Estimated by a model fitted to DFT

alpha-SnO (P4/nmm), interstitial Fe next to interstitial K
functional: estimated hybrid DFT (HSE06)
remark: shallow levels aren't counted
double donor level (1+/2+) below Ec: 0.26 eV